Machine-learning estimates, not calculations

When Fm-3m Ca(111) on Pnma Cr3C(011) is calculated with ML-estimated r²SCAN+rVV10, the work of separation is 2.35 J/m².